# Properties predicted by machine learning for known or invented materials (not simulated directly)

ML-r²SCAN run on Au6CuY (#12) finished: ρ × λ (worst axis) = 15.4 ×10⁻¹⁶ Ω m²
ML-r²SCAN run on SrAu6Zn (C2/m) finished: ρ × λ (worst axis) = 22.6 ×10⁻¹⁶ Ω m²
ML-r²SCAN run on AuLa2B10 (#55) finished: ρ × λ (worst axis) = 40.0 ×10⁻¹⁶ Ω m²
ML-r2SCAN+rVV10 run on Ru2Cu5Hf2SeS10 (#5) finished: ρ × λ (worst axis) = 209 ×10⁻¹⁶ Ω m²
ML-r²SCAN run on AuNiTaTi (#99) finished: ρ × λ (worst axis) = 24.3 ×10⁻¹⁶ Ω m²
ML-r2SCAN+rVV10 run on La4Ca8P2N3Cl2 (#6) finished: ρ × λ (worst axis) = 167 ×10⁻¹⁶ Ω m²
ML-r²SCAN run on Ni2La3Si3 (#63) finished: ρ × λ (worst axis) = 58 ×10⁻¹⁶ Ω m²
ML-r²SCAN run on ZnHo2Ba (#99) finished: ρ × λ (worst axis) = 84 ×10⁻¹⁶ Ω m²
ML-r²SCAN run on Au15Mn (#187) finished: ρ × λ (worst axis) = 12.4 ×10⁻¹⁶ Ω m²
ML-r²SCAN run on Co12Sc2As7 (#174) finished: ρ × λ (worst axis) = 73 ×10⁻¹⁶ Ω m²
ML-r²SCAN run on AlCuMg (#38) finished: ρ × λ (worst axis) = 22.0 ×10⁻¹⁶ Ω m²
ML-r²SCAN run on Ga3ZnIn4Sr2 (#115) finished: ρ × λ (worst axis) = 69 ×10⁻¹⁶ Ω m²
ML-r²SCAN run on BiNi2Ga2Sb (#174) finished: ρ × λ (worst axis) = 17.3 ×10⁻¹⁶ Ω m²
ML-r²SCAN run on ScCuAu2Sn2 (P-3m1) finished: ρ × λ (worst axis) = 16.1 ×10⁻¹⁶ Ω m²
ML-r²SCAN run on CrYLaC3 (#187) finished: ρ × λ (worst axis) = 46.7 ×10⁻¹⁶ Ω m²
ML-r2SCAN+rVV10 run on AuBa2S (#160) finished: ρ × λ (worst axis) = 86 ×10⁻¹⁶ Ω m²
ML-r²SCAN run on InZn8Cu2 (#12) finished: ρ × λ (worst axis) = 11.6 ×10⁻¹⁶ Ω m²
ML-r²SCAN run on LaAgTm (#189) finished: ρ × λ (worst axis) = 28.5 ×10⁻¹⁶ Ω m²
ML-r²SCAN run on Co2TmB10 (#63) finished: ρ × λ (worst axis) = 57 ×10⁻¹⁶ Ω m²
ML-r²SCAN run on ScZnMg3 (#12) finished: ρ × λ (worst axis) = 23.3 ×10⁻¹⁶ Ω m²
ML-r2SCAN+U run on Mo2BiBa5O10 (#139) finished: ρ × λ (worst axis) = 747 ×10⁻¹⁶ Ω m²
ML-r²SCAN run on RhPt2Ge (Cm) finished: ρ × λ (worst axis) = 18.2 ×10⁻¹⁶ Ω m²
ML-r2SCAN+rVV10 run on TiCe2Na3Se6 (#164) finished: ρ × λ (worst axis) = 637 ×10⁻¹⁶ Ω m²
ML-r²SCAN run on Y5NbRu6 (Immm) finished: ρ × λ (worst axis) = 12.9 ×10⁻¹⁶ Ω m²
ML-r²SCAN run on Au3Al (Pmmn) finished: ρ × λ (worst axis) = 12.2 ×10⁻¹⁶ Ω m²
ML-r²SCAN run on ZnBiBa2O5 (#36) finished: ρ × λ (worst axis) = 419 ×10⁻¹⁶ Ω m²
ML-r²SCAN run on Ga4PdRu6 (#187) finished: ρ × λ (worst axis) = 25.4 ×10⁻¹⁶ Ω m²
ML-r2SCAN+rVV10 run on Cu2Ca3P3 (#63) finished: ρ × λ (worst axis) = 179 ×10⁻¹⁶ Ω m²
ML-r²SCAN run on Zn2Au2Sr (#139) finished: ρ × λ (worst axis) = 17.3 ×10⁻¹⁶ Ω m²
ML-r²SCAN run on CuIn2La2Sr4 (#6) finished: ρ × λ (worst axis) = 104 ×10⁻¹⁶ Ω m²
ML-r²SCAN run on W5MnZr6 (#71) finished: ρ × λ (worst axis) = 15.0 ×10⁻¹⁶ Ω m²
ML-r²SCAN run on Au3Ag9NiMnHf6 (#99) finished: ρ × λ (worst axis) = 53 ×10⁻¹⁶ Ω m²